Estimated by a model fitted to DFT

With ML-estimated r²SCAN+rVV10, we obtain for rock-salt TbTe (100)/tetragonal HfSiS (001) a work per unit area to separate the interface into two free surfaces of 0.64 J m-2. Calculations on rhombohedral BiAlO3 (11-20)/cubic Dy2O3 (110) with ML-estimated r²SCAN+rVV10 yield a work per unit area to separate the interface into two free surfaces of 2.18 J m-2.